- amorphous F32Si30C32N6 at 3.084 g/cm³: ML-r²SCAN+rVV10 (remark: a learned potential made the glass) ΔEf -0.77 eV/atom
- GaV4C3 (space group No. 194), interstitial Ga (Ga_i) diffusion, path: the easiest: ML-r²SCAN on a learned potential's paths diffusion barrier 0.20 eV
- CaZn2P2 (space group P-3m1): ML-r2SCAN meta-GGA high-frequency dielectric constant 9.6
- Y3InTe6 (space group P1), In and Y on each other's sites, charge: 0: ML-r²SCAN+rVV10 total energy change on exchanging the positions of two nearby atoms 0.81 eV